Estimates, from a fitted model

Columns: ML-estimated heat of formation [eV/atom]; ML-estimated highest phonon frequency [THz]
Nb3Mg2C3I3Br4 = -0.81, 25.0
Ni3Fe3BaSb13 = -0.25, 7.48
Cs2H2SO5 = -1.76, 72.2
Ag3YEu3Sb4 = -0.88, 5.01
TiK2Br6 = -1.70, 8.10
EuIn2GeO6 (R3) = -2.28, 22.1
RbS3 (P-1, triclinic) = -0.63, 15.4
Be4CsB3O9 (Pnma, orthorhombic) = -2.86, 44.0
P7S8 = -0.22, 16.8
PbNb7 = -0.07, 6.97
K3BF6 (P21/c) = -3.16, 28.3
Zr2B3 = -1.00, 22.2
Ca9Ir8Ge24 = -0.56, 8.13
Co2Sb3 = -0.16, 8.30
Mo2La = 0.10, 7.79
Pr4S3O4 = -3.12, 14.8
IrBaCl6 = -1.50, 10.9
Sb1.33P0.67 = -0.01, 8.13
Ni3Mn5 = -0.17, 8.58
AlRuO4 = -2.00, 24.0
V2AlTi = -0.22, 10.4
GeCl2 = -0.91, 9.30
RhErSe3 = -1.23, 6.99
NiAl4Ca = -0.44, 10.9
Ti2Zr = -0.04, 6.68
Nb2Li = 0.11, 11.5
MnPH5C4N2O4 = -0.78, 93.0
Nb2Hf (P6_3/mmc, hexagonal) = -0.05, 6.42
W0.86Mo0.14B2 = -0.34, 27.5
TlAg2S2 = -0.19, 8.46
CuSeO4 = -0.82, 28.1
Al10Mn2Te17 = -0.63, 10.8